A fitted model's guesses for real and hypothetical materials (not calculations).

Ta4Ti2Se7O7 [Cm] by ML-r2SCAN+rVV10 -> ρ 6.8 g/cm^3